monoclinic Y3Lu3O8 (No. 9); ML-r²SCAN; incompressibility: 147 GPa
Zr4Ir4Pt3Au (Cmcm); ML-r²SCAN; incompressibility: 226 GPa
TbCuNi2BiB (Immm); ML-r2SCAN+D4; incompressibility: 115 GPa
cubic LiCo3Ni12 (No. 229); ML-r²SCAN; incompressibility: 200 GPa
orthorhombic Hf2CuZn3 (No. 25); ML-r²SCAN; incompressibility: 126 GPa
orthorhombic Zr2Mn19Mg39 (No. 25); ML-r²SCAN; incompressibility: 49.5 GPa
rhombohedral Zr2Cr (No. 160); ML-r²SCAN; incompressibility: 85 GPa
trigonal strontium samarium oxide (No. 156); ML-r2SCAN+rVV10; incompressibility: 121 GPa